{"formula": "amorphous silicon magnesium oxide (Mg/(Si+Mg) = 0.34)", "xc": "ML-DFT (r2SCAN)", "remark": "a learned potential made the glass", "formation energy [eV/atom]": -2.91}
{"formula": "Zr6FeAl2 on Ge(111)", "xc": "ML-DFT (r2SCAN)", "interface energy [J/m²]": -0.49}
{"formula": "ML MoS2 supported on Cu3Au(111)", "xc": "ML-r2SCAN+rVV10", "unrelaxed work of separation [J/m²]": 0.84}
{"formula": "a-Hf0.9P0.1O1.95/4H-SiC stack", "xc": "ML-r2SCAN with hybrid band edges", "remark": "a learned potential made the glass; this method failed a lab check", "electron barrier [eV]": 1.15}